Estimates, from a fitted model

For each compound: ML-estimated room-temperature thermal conductivity [W/(cm K)]; ML-estimated bulk modulus B [GPa]
RbGaI₄, 0.00499 10.5
ZrAgSb (#216), 0.071 95
Hf₆CoAs₂, 0.136 142
Mg₈Sn₃Ge₀.₉Si₀.₁, 0.0335 44.9
Rb2Br7, 0.00431 8.9
BiSCl₀.₉₆I₀.₀₄, 0.0087 29.9
BaNaN, 0.0180 42.9
MnTi₂O₅, 0.0370 166
GdHS₂O₈, 0.0270 61
Si₃Sb₄, 0.059 41.5
ErRuSe₂O, 0.0183 94
TlLuTe₂, 0.0099 34.1
MgZn₂P₂ (#36), 0.0352 72
Al₀.₅₉Ga₀.₄₁As, 0.175 75
SrAg₂SnSe₄, 0.00494 36.7
AgGaSeO, 0.0110 58
Zr₀.₄₂La₀.₇Ir₀.₉₈Sb₀.₉, 0.0348 129
Co₃PdF₁₃, 0.0247 26.7
NaCo2As2HO8, 0.0221 73
Cu0.55Na0.06Ag0.34InTe2, 0.0131 37.5
LiYSe2, 0.0256 42.3
AlTe₃, 0.0139 19.8
Nd₀.₀₁Ho₀.₉₉Se, 0.176 85
Y₀.₉₉Sc₀.₀₁NbO₄, 0.0315 167